Within ML-r2SCAN+rVV10 with HSE06 band edges, P-31c Ti6O(0001) on I41/a BaMoO4(112), fit 2 (remark: this method failed a lab check) is found to have an electron barrier of 0.66 eV.
Within ML-r2SCAN+rVV10 with HSE06 band edges, rutile IrO2(100) on a monoclinic ZnSiO3(110) substrate (remark: this method failed a lab check) is found to have an electron barrier of 2.83 eV.
Within ML-r2SCAN+rVV10 with HSE06 band edges, Fm-3m Au(100) on R-3c AlF3(01-12) (remark: this method failed a lab check) is found to have an electron barrier of 2.05 eV.
hexagonal NbN(10-10) on a rhombohedral KYS2(0001) substrate was studied in ML-r2SCAN+rVV10 with HSE06 band edges (remark: this method failed a lab check), where its electron barrier equals 3.06 eV.
tetragonal FePt(100) on a monoclinic As2Te3(100) substrate was studied in ML-r2SCAN+rVV10 with HSE06 band edges (remark: this method failed a lab check), where its electron barrier equals 0.21 eV.
rhombohedral PdCoO2(0001) on a trirutile ZnSb2O6(101) substrate, lattice match 2 was studied in ML-r2SCAN+rVV10 with HSE06 band edges (remark: this method failed a lab check), where its electron barrier equals 0.13 eV.
TiSi2(021) (Cmcm) on a cubic GaSb(110) substrate was studied in ML-r2SCAN+rVV10 with HSE06 band edges (remark: this method failed a lab check), where its electron barrier equals 0.30 eV.
orthorhombic V3B4(110) on a tetragonal InGaAs2(112) [zincblende (110)] substrate was studied in ML-r2SCAN+rVV10 with HSE06 band edges (remark: this method failed a lab check), where its electron barrier equals -0.17 eV.
Pm-3m TbZn(110) on Fm-3m CaS(100) was studied in ML-r2SCAN+rVV10 with HSE06 band edges (remark: this method failed a lab check; 4f levels left out), where its electron barrier equals 0.34 eV.
rhombohedral Pt2Te3(0001) on a hexagonal MoTe2(0001) substrate was studied in ML-r2SCAN+rVV10 with HSE06 band edges (remark: this method failed a lab check), where its electron barrier equals 0.54 eV.
Within ML-r2SCAN+rVV10 with HSE06 band edges, hexagonal Nd(0001) on a trigonal Si3N4(10-10) substrate (remark: this method failed a lab check; 4f levels left out) is found to have an electron barrier of 3.43 eV.
Within ML-r2SCAN+rVV10 with HSE06 band edges, cubic La(110) on a tetragonal AgGaSe2(110) substrate (remark: this method failed a lab check) is found to have an electron barrier of 0.01 eV.
Within ML-r2SCAN+rVV10 with HSE06 band edges, CsCl-type TbZn(111) on an α-B6O(0001) substrate (remark: this method failed a lab check; 4f levels left out) is found to have an electron barrier of 0.07 eV.
Within ML-r2SCAN+rVV10 with HSE06 band edges, bcc Ta(111) on a tetragonal SnO2(110) substrate (remark: this method failed a lab check) is found to have an electron barrier of -0.52 eV.
Within ML-r2SCAN+rVV10 with HSE06 band edges, Pm-3m Ni3Ge(111) on P21 HfZrO4(001) [ferroelectric hafnia (100)] (remark: this method failed a lab check) is found to have an electron barrier of 1.75 eV.
tetragonal WSi2(001) on a cubic Y3Al5O12(100) substrate, lattice match 2 was studied in ML-r2SCAN+rVV10 with HSE06 band edges (remark: this method failed a lab check), where its electron barrier equals 1.95 eV.
Within ML-r2SCAN+rVV10 with HSE06 band edges, cubic DyH2(110) on a tetragonal InGaP2(100) [zincblende (110)] substrate (remark: this method failed a lab check; 4f levels left out) is found to have an electron barrier of 0.74 eV.
L21 Co2FeAl(100) on a cubic LaN(100) substrate was studied in ML-r2SCAN+rVV10 with HSE06 band edges (remark: this method failed a lab check), where its electron barrier equals -0.41 eV.
Within ML-r2SCAN+rVV10 with HSE06 band edges, tetragonal Sn(110) on a monoclinic Y2SiO5(20-1) substrate, lattice match 3 (remark: this method failed a lab check) is found to have an electron barrier of 2.55 eV.
Within ML-r2SCAN+rVV10 with HSE06 band edges, hexagonal Hf(0001) on a rhombohedral TlBiS2(10-14) substrate (remark: this method failed a lab check) is found to have an electron barrier of -0.25 eV.
cubic Laves phase PrPt2(100) on a hexagonal Li3P(10-10) substrate, lattice match 4 was studied in ML-r2SCAN+rVV10 with HSE06 band edges (remark: this method failed a lab check; 4f levels left out), where its electron barrier equals -0.01 eV.
Within ML-r2SCAN+rVV10 with HSE06 band edges, hexagonal WC(11-20) on a hexagonal BN(0001) substrate (remark: this method failed a lab check) is found to have an electron barrier of 2.76 eV.
Within ML-r2SCAN+rVV10 with HSE06 band edges, AlB2-type YSi2(10-10) on a cation-ordered rock-salt Li3NbO4(100) substrate (remark: this method failed a lab check) is found to have an electron barrier of 1.22 eV.
Within ML-r2SCAN+rVV10 with HSE06 band edges, monoclinic NbSb2(001) on a cubic CsBr(110) substrate (remark: this method failed a lab check) is found to have an electron barrier of 1.94 eV.
Within ML-r2SCAN+rVV10 with HSE06 band edges, Pmmn TaNi3(001) on C2/c NdB3O6(10-1) (remark: this method failed a lab check; 4f levels left out) is found to have an electron barrier of 3.45 eV.
Within ML-r2SCAN+rVV10 with HSE06 band edges, Pnma PtSi(100) on C2/c YNbO4(010) (remark: this method failed a lab check) is found to have an electron barrier of 0.68 eV.
fcc Pd(100) on a cubic BaS(100) substrate was studied in ML-r2SCAN+rVV10 with HSE06 band edges (remark: this method failed a lab check), where its electron barrier equals 0.85 eV.
Within ML-r2SCAN+rVV10 with HSE06 band edges, cubic ThN(100) on an orthorhombic Rb2P3(011) substrate (remark: this method failed a lab check) is found to have an electron barrier of 0.38 eV.
Within ML-r2SCAN+rVV10 with HSE06 band edges, tetragonal TiAl3(001) on an orthorhombic Ge2ON2(010) substrate (remark: this method failed a lab check) is found to have an electron barrier of 1.12 eV.
α-Pt2Si(100) on a tetragonal SnF4(001) substrate was studied in ML-r2SCAN+rVV10 with HSE06 band edges (remark: this method failed a lab check), where its electron barrier equals 0.07 eV.
I4/mmm SrGa4(103) on P63mc AlN(10-10), fit 2 was studied in ML-r2SCAN+rVV10 with HSE06 band edges (remark: this method failed a lab check), where its electron barrier equals 2.60 eV.
Within ML-r2SCAN+rVV10 with HSE06 band edges, tetragonal MnIr(110) on a 4H SiC(0001)A substrate (remark: this method failed a lab check) is found to have an electron barrier of 1.84 eV.